# Learned estimates of DFT results (not simulated directly)

When a (0001) slab of rhombohedral Bi2MnSnO6 in #146 is calculated with ML-r²SCAN+U, the γ_surf is 0.61 J/m².
When tetragonal MgBeTe2 in #92 is calculated with ML-r²SCAN+rVV10, the hole effective mass mp* is 0.82 m0.